Approximate values: calculated results with some random noise added.

Estimated activation energy of the diffusion coefficient for migration of the Nb_Ag–V_Ag pair in metallic silver (approximate r2SCAN): about 1.6 eV.
The approximate r2SCAN prediction for the activation energy of the diffusion coefficient of migration of the Ni_Au–V_Au pair in gold (remark: 2 of the search's elastic bands or relaxations gave no result, which could hide a lower path) is about 1.6 eV.
What does approximate r2SCAN give for the activation energy of the diffusion coefficient of migration of the In_Rh–V_Rh pair in elemental rhodium? about 3.96 eV.
For migration of the Ni_W–V_W pair in wolfram, the activation energy of the diffusion coefficient at the approximate r2SCAN level of theory is 4.8 eV.
What does approximate r2SCAN give for the activation energy of the diffusion coefficient of migration of the Pd_Nb–V_Nb pair in columbium? 3.9 eV.
